{"formula": "CuTe/BeTe(110) Schottky contact", "xc": "ML-r²SCAN with HSE06 band edges", "remark": "this method failed a lab check", "Schottky barrier height for holes [eV]": 0.49}